Crystal	Functional	Remark	Predicted Tauc gap [eV]
a-Ta–Hf–O (17.6 at.% Ta, 12.8 at.% Hf and 69.6 at.% O)	ML-r²SCAN with HSE06's shift	a learned potential made the glass; this method failed a lab check	4.79
a-InSeS (atomic ratio In:Se:S = 6:17:77)	ML-r²SCAN with HSE06's shift	a learned potential made the glass; this method failed a lab check	1.99
a-Hf–Al–Zr–O (28.6 at.% Hf, 4.1 at.% Al, 1.4 at.% Zr and 66 at.% O)	ML-r²SCAN with HSE06's shift	a learned potential made the glass; this method failed a lab check	5.48
a-GaAsSbSe (atomic ratio Ga:As:Sb:Se = 30:22:2:46)	ML-r²SCAN with HSE06's shift	a learned potential made the glass; this method failed a lab check	1.38
a-Si–Ga–B–O–N (33.8 at.% Si, 1.9 at.% Ga, 1.5 at.% B, 43.4 at.% O and 19.5 at.% N)	ML-r²SCAN with HSE06's shift	a learned potential made the glass; this method failed a lab check	5.25
amorphous Hf79La14Mg7 oxide	ML-r²SCAN with HSE06's shift	a learned potential made the glass; this method failed a lab check	5.53
amorphous P62Al18Li15Y5 oxide	ML-r²SCAN with HSE06's shift	a learned potential made the glass; this method failed a lab check	7.41
amorphous Si66Nb18Y16 oxynitride with 47% N	ML-r²SCAN with HSE06's shift	a learned potential made the glass; this method failed a lab check	3.50
a-Y–La–Ti–O (21.5 at.% Y, 8.4 at.% La, 8.4 at.% Ti and 61.7 at.% O)	ML-r²SCAN with HSE06's shift	a learned potential made the glass; this method failed a lab check	4.62
a-Ti–Y–O–N (22.8 at.% Ti, 15.2 at.% Y, 49.7 at.% O and 12.4 at.% N)	ML-r²SCAN with HSE06's shift	a learned potential made the glass; this method failed a lab check	3.56
a-Si–Zr–Sn–O (19.3 at.% Si, 12.7 at.% Zr, 1.3 at.% Sn and 66.7 at.% O)	ML-r²SCAN with HSE06's shift	a learned potential made the glass; this method failed a lab check	5.60
a-GeSbS (atomic ratio Ge:Sb:S = 24:7:69)	ML-r²SCAN with HSE06's shift	a learned potential made the glass; this method failed a lab check	2.37
a-GeTeSe (atomic ratio Ge:Te:Se = 18:75:7)	ML-r²SCAN with HSE06's shift	a learned potential made the glass; this method failed a lab check	0.65
amorphous Zn52Te35W13 oxide	ML-r²SCAN with HSE06's shift	a learned potential made the glass; this method failed a lab check	3.82
a-AsSeS (atomic ratio As:Se:S = 38:60:2)	ML-r²SCAN with HSE06's shift	a learned potential made the glass; this method failed a lab check	1.56
a-GeSiTe (atomic ratio Ge:Si:Te = 15:43:42)	ML-r²SCAN with HSE06's shift	a learned potential made the glass; this method failed a lab check	0.84